Estimated by a model fitted to DFT

surrogate r2SCAN meta-GGA gives interstitial Ni diffusion in wurtzite ZnO (q = 0) a migration barrier of 0.75 eV.
ML-HSE06 hybrid DFT gives Ge(Mg)–Ti(Mg) in rock salt MgO a complex binding energy for Ge(Mg)²⁻ + Ti(Mg)⁰ -> (Ge(Mg)-Ti(Mg))²⁻ (> 0 is attractive) of 0.69 eV.
estimated HSE06 hybrid DFT predicts that C(Al)–La(Al) in theta-Al2O3 has a complex binding energy for C(Al)²⁻ + La(Al)⁰ + 2 e⁻ -> (C(Al)-La(Al))⁴⁻ (> 0 is attractive) of 1.52 eV.
ML-HSE06 hybrid DFT gives Lu(C)–Va(Si) in 4H-SiC (remark: shallow levels aren't counted) a (2−/3−) thermodynamic transition level below the conduction band edge of 0.14 eV.
ML-HSE06 hybrid DFT predicts that diffusion of Ga-site Zr via Ga vacancies in zinc blende GaP (q = -2) has a migration barrier of 2.21 eV.
ML-estimated r2SCAN meta-GGA predicts that interstitial Ti diffusion in bixbyite In2O3 (q = +3) has a migration barrier of 1.45 eV.
ML-predicted HSE06 hybrid DFT predicts that diffusion of N-site Se via N vacancies in wurtzite GaN (q = 0) has a migration barrier of 4.55 eV.
estimated HSE06 hybrid DFT predicts that Mg(Ga)–Cr(i) in beta-Ga2O3 in C2/m has a complex binding energy for Mg(Ga)⁻ + Cr(i)³⁺ -> (Mg(Ga)-Cr(i))²⁺ (> 0 is attractive) of 1.6 eV.